Within ML-r2SCAN meta-GGA, cubic MgBeTe₂ (space group Fd3̄m) is found to have an electronic permittivity by r2SCAN of 7.80.
monoclinic Cs₂Rb₂V₂O₇ (space group C2/m) was studied in ML-r2SCAN meta-GGA, where its electronic permittivity by r2SCAN equals 2.86.